compound & symmetry & system & method & remark & result \\
\hline
amorphous Se$_{0.78}$Sb$_{0.18}$Te$_{0.04}$ & - & - & ML-r²SCAN+rVV10 & a learned potential made the glass & dens. 4.79 g/cc \\
(001) O7 Sn2 Ta2 surface & C2/m & from the bulk band edges & ML-r2SCAN & - & valence band maximum below the vacuum level 5.14 eV \\